* Y₃NiRh₂In₃ in P-62m: ML-r²SCAN elastic constant (C33) 120 GPa
* TaNb12Sn3 in P-31c: ML-r²SCAN elastic constant (C33) 264 GPa